Estimates, from a fitted model

# ML-estimated band gap E_g [eV]
cubic Rb2NaInCl6 (rubidium sodium indium chloride) (space group Fm-3m), 4.69
Cu3Sb0.72Sn0.28S4, 0.92
GdIn3Se0.75S5.25, 1.41
Mg0.8Cd0.2Te (magnesium cadmium telluride), 2.78
Al0.3Ga0.7P (aluminum gallium phosphide), 2.35
Gd0.75Pr0.25ScO3, 5.75
V1.3Zn3As0.7O8, 3.11
Na0.98K0.02MgF3 (sodium potassium magnesium fluoride), 10.70
NaAgS, 1.68
GaErGeO5, 5.09
In5C3N, 0.89
BSe3Sm, 1.93
Hf2GeN4, 2.51
Sn0.1Ge0.9O2, 4.41
Mg0.9Sn0.1O (magnesium tin oxide), 5.93
MnCdP2 (manganese cadmium phosphide), 0.74
NbCu3Se3.2S0.8, 2.18
K3Ga3SiPb2S10, 2.61
Eu2P2WO11, 3.14
GdO2 (gadolinium oxide), 5.00
Sn2KSbSeO4, 2.17
O11SiTl4W2Zn, 3.44
Y1.59In0.41O3 (yttrium indium oxide), 4.75
hexagonal Al0.2In0.8N (aluminum indium nitride) (space group P63mc), 1.62
rhombohedral Ag3O3P (space group R3c), 2.71
Zn0.91Cu0.09O (zinc copper oxide), 2.95
KSbSi2S6, 2.71
Ti0.6Zr0.4O2 (space group Pbcn), 3.60
Cd0.51Co0.49SiN2, 2.81
TmBa2SbO6, 4.32
Al2Dy2La2BaSe10, 1.98
cubic GaNb3.2V0.8Se8 (gallium niobium vanadium selenide) (space group F-43m), 0.05